Machine-learning estimates, not calculations

Calculations on a complex of interstitial H and a N interstitial in monoclinic ZrO2 with surrogate HSE06 (remark: shallow levels aren't counted) yield a E_C − ε(0/-1) of 1.79 eV. With ML-estimated HSE06, we obtain for substitutional P on the Hf site and the Na_Hf substitutional defect on neighbouring sites in monoclinic HfO2 (P21/c) (remark: shallow levels aren't counted) a E_C − ε(0/-2) of 4.11 eV.